Surrogate-model predictions

Within ML-predicted r²SCAN+rVV10, bcc W(110) covered by orthorhombic V3B4(001) is found to have an interfacial work of separation of 5.2 J/m2.
Within ML-predicted r²SCAN+rVV10, orthorhombic ScSi(111) covered by orthorhombic Fe3Al2Si4(001) is found to have an interfacial work of separation of 2.7 J/m2.
Within ML-predicted r²SCAN+rVV10, cubic Si(110) covered by columbite MgNb2O6(100) is found to have an interfacial work of separation of 1.1 J/m2.
Within ML-predicted r²SCAN+rVV10, monoclinic V2O5(001) covered by A15 Nb3Te(111) (remark: this method failed a lab check: work of separation) is found to have an interfacial work of separation of 3.8 J/m2.
Within ML-predicted r²SCAN+rVV10, Im-3m Mo(100) on Cmcm CaTi2O4(001) is found to have an interfacial work of separation of 2.7 J/m2.
Within ML-predicted r²SCAN+rVV10, hexagonal Ti(10-10) covered by cubic ScPt3(100) is found to have an interfacial work of separation of 5.8 J/m2.
the CuPd(110)/O-terminated PdCoO2(0001) (delafossite type) interface was studied in ML-predicted r²SCAN+rVV10 (remark: this method has passed no lab check, and failed one on pairs that react), where its interfacial work of separation equals 2.9 J/m2.
Within ML-predicted r²SCAN+rVV10, I4/mmm Gd2BiO2(103) on P4/mmm NbIr(110) is found to have an interfacial work of separation of 2.6 J/m2.
rhombohedral RbHoS2(0001) covered by hexagonal WB2(0001) was studied in ML-predicted r²SCAN+rVV10 (remark: this method failed a lab check: work of separation), where its interfacial work of separation equals 0.5 J/m2.
Within ML-predicted r²SCAN+rVV10, Fm-3m Ca(110) on P63/mmc MoSe2(0001) (remark: this method failed a lab check: work of separation) is found to have an interfacial work of separation of 1 J/m2.
tetragonal SnF4(001) covered by tetragonal Sr2TiO4(001) was studied in ML-predicted r²SCAN+rVV10, where its interfacial work of separation equals 0.5 J/m2.
Within ML-predicted r²SCAN+rVV10, rhombohedral AlF3(01-12) covered by orthorhombic Si2CN4(100) is found to have an interfacial work of separation of 0.9 J/m2.
Pm-3n V3Sn(100) on I-42m V3S(110) was studied in ML-predicted r²SCAN+rVV10, where its interfacial work of separation equals 3.8 J/m2.
Within ML-predicted r²SCAN+rVV10, tetragonal NbAs(101) covered by monoclinic Ni3Sn4(100) is found to have an interfacial work of separation of 2.4 J/m2.
Fd-3m LiGa(110) on Pnma Ni3B(011) was studied in ML-predicted r²SCAN+rVV10, where its interfacial work of separation equals 3.1 J/m2.
Within ML-predicted r²SCAN+rVV10, trigonal Tm2O2S(0001) covered by cubic BaS(100) is found to have an interfacial work of separation of 0.5 J/m2.
C2/m TaTe2(20-1) on Fm-3m Cs2ZrCl6(111) was studied in ML-predicted r²SCAN+rVV10 (remark: this method failed a lab check: work of separation), where its interfacial work of separation equals 0.3 J/m2.
Within ML-predicted r²SCAN+rVV10, tetragonal Pd4Se(100) covered by hexagonal MnSb(10-10) is found to have an interfacial work of separation of 2.7 J/m2.
Im-3m W(111) on Pnma PbCl2(001) was studied in ML-predicted r²SCAN+rVV10 (remark: this method failed a lab check: work of separation), where its interfacial work of separation equals 1.5 J/m2.
P42/nmc Nb4O5(100) on Cmcm BaPd(010) was studied in ML-predicted r²SCAN+rVV10, where its interfacial work of separation equals 1.7 J/m2.
tetragonal Ta5Ge3(101) covered by fcc Au(111) was studied in ML-predicted r²SCAN+rVV10, where its interfacial work of separation equals 3.1 J/m2.
Within ML-predicted r²SCAN+rVV10, rhombohedral Ga2O3(0001) covered by cubic YPd3(111) (remark: this method failed a lab check: work of separation) is found to have an interfacial work of separation of 2 J/m2.
Within ML-predicted r²SCAN+rVV10, cubic HfW2(111) covered by hexagonal Cd(0001) is found to have an interfacial work of separation of 3.3 J/m2.
Within ML-predicted r²SCAN+rVV10, Cu3Au-type PaIr3(110) covered by cubic TiW(111) [bcc (111)] is found to have an interfacial work of separation of 6.3 J/m2.